Compound, Space group, Method, Imaginary dielectric function ε2 (interband only) at 2 eV
monoclinic Mn5Nb6Si6Ru10W3, P2_1/m, ML-DFT (r2SCAN), 30.8
orthorhombic TaCuGe, Pnma, ML-DFT (r2SCAN), 20.1
triclinic Li6Mg3Mo3Ru52, P1, ML-DFT (r2SCAN), 42.8
hexagonal ZrNbSi, P-62m, ML-DFT (r2SCAN), 28.0
trigonal Ti8Fe2Cu7NiIr4, P-3m1, ML-DFT (r2SCAN), 23.7
hexagonal Sr2YZn6, P6/mmm, ML-DFT (r2SCAN), 7.1
YPt2AlSi, P4/nmm, ML-DFT (r2SCAN), 9.4
hexagonal Rh4Pt3Cu, P6_3/mmc, ML-DFT (r2SCAN), 24.3
tetragonal BaAuZn2Si, I4mm, ML-DFT (r2SCAN), 22.0
Zr2Nb14AgRuRh2, I-4m2, ML-DFT (r2SCAN), 30.7
Pt3PbP, P4/nmm, ML-DFT (r2SCAN), 22.4
tetragonal La2Co4GeSb3, P-4m2, ML-DFT (r2SCAN), 14.0
monoclinic Nb6O, C2/m, ML-r2SCAN+U, 27.8
cubic Ca4Li7Sn6, Im-3m, ML-DFT (r2SCAN), 13.0
orthorhombic AlIn2GeAs2Pd2, C222, ML-r2SCAN+rVV10, 17.8
tetragonal Eu3O2F4, I4/mmm, ML-DFT (r2SCAN), 0.253
monoclinic Ba3Cu2Si4, C2/m, ML-DFT (r2SCAN), 8.9
tetragonal LuNi4Al2, P4_2/mnm, ML-DFT (r2SCAN), 18.9
monoclinic Sc4SnPSe2, P2/m, ML-DFT (r2SCAN), 11.5
orthorhombic In2GeTe3, Imm2, ML-DFT (r2SCAN), 18.5
BaAgSn2, Cmcm, ML-DFT (r2SCAN), 13.9
tetragonal Sr2Pt4Zn3Si, P-4m2, ML-DFT (r2SCAN), 15.3
tetragonal Pt9PdGa2, P4/mmm, ML-DFT (r2SCAN), 26.4
hexagonal Mg3CuAg2Pt3, P-62m, ML-DFT (r2SCAN), 12.3